These calculated values have been blurred a little, so none is exact.

In approximate r2SCAN meta-GGA, the site energy inside Si0.5Ge0.5 with respect to that inside Si associated with a substitutional Sb impurity (Ge or Si site) at the Si0.5Ge0.5-on-Si(111) interface (1.95×10¹⁴ per cm²) (remark: the alloy is an ordered stand-in) is about 0.1 eV.
Estimated ΔE vs. main interface site (Ge site, atomic layer 1 of Ge) for Sn_Ge at the GaAs/Ge(110) heterointerface (1.46×10¹⁴ per cm²) (approximate HSE06 hybrid DFT): 0.0 eV.
The short answer is that the approximate r2SCAN meta-GGA energy at the top of the highest solute-atom jump for diffusion of Be-site Cd via Be vacancies in wurtzite BeO (2- charge state) is 0.39 eV.
With approximate HSE06+SOC, the conduction-band edge of AlAs0.3125P0.5Sb0.1875 above that of GaAs for GaAs/AlAs0.3125P0.5Sb0.1875 on GaAs(110) is about -0.13 eV.
